Rough figures, taken from calculations and perturbed at random

approximate HSE06 run on Hf0.5Zr0.5O2 in hafnia's polar orthorhombic form, with Hf and Zr in alternate (001) planes, Ga on Hf's site next to N on O's site finished: binding energy (positive if they attract) (Ga_Hf(-1) + N_O(+3) → Ga_Hf–N_O(+2)) = 1.54 eV
approximate r2SCAN run on zinc-blende BAs, substitutional Fe on the B sublattice diffusing with a B vacancy [-3], unpaired electrons: 1 (remark: If the spin changes on the way, to 3 unpaired electrons, the barrier in r2SCAN could be as low as 2.51 eV; In HSE06 the form with 3 unpaired electrons is 0.38 eV lower, and its own barrier is 2.86 eV; In r2SCAN, in the smaller cell, this record's own spin lies at only 2.30 eV at the highest saddle of the path with 3 unpaired electrons) finished: diffusion barrier (in all three dimensions) = 3.61 eV
approximate HSE06 run on diamond cubic Si in Fd-3m, complex of an Al_Si substitution and an extra, interstitial Cr atom finished: neutral binding energy = 2.07 eV
approximate HSE06 run on baddeleyite-type HfO2, vacancy of Hf next to interstitial H (remark: v_Hf(-4) may not be converged) finished: charge-conserving binding energy for v_Hf(-4) + H_i(+1) → v_Hf–H_i(-3) = 2.43 eV